Re/diamond(111) contact by ML-r²SCAN -> interfacial energy 3.72 J m-2
SrCa<sub>3</sub>Cu<sub>8</sub>P<sub>8</sub> (R-3m) by ML-r²SCAN -> ρ(300 K) 30.8 uOhm cm
HfTe<sub>2</sub>(0001) [P-3m1] contact to ScN(100) [Fm-3m] by ML-r²SCAN+rVV10 with HSE06 band edges (remark: this method failed a lab check) -> n-type Schottky barrier height 0.70 eV
monolayer MoS2 on TiC(100) by ML-r²SCAN+rVV10 with HSE06 band edges (remark: this method failed a lab check) -> n-type Schottky barrier height 0.49 eV